LaNp2Cu3Te4P2 (space group Pnma); ML-r2SCAN; electron density of states mass 1.40 m_e